Surrogate-model predictions

At the surrogate r2SCAN+rVV10 level, trigonal SiO2(01-11) covered by fcc Co(100) (remark: this method failed a lab check: work of separation) shows an ideal work of separation of 1.7 J/m^2.

At the surrogate r2SCAN+rVV10 level, tetragonal Hf3Ge(100) covered by fcc Pt(100) shows an ideal work of separation of 5.96 J/m^2.

According to surrogate r2SCAN+rVV10, rutile CoF2(101) covered by orthorhombic BeSiN2(100) has an ideal work of separation of 2.71 J/m^2.

According to surrogate r2SCAN+rVV10, cubic YZn(100) covered by cubic LaPb3(111) has an ideal work of separation of 1.96 J/m^2.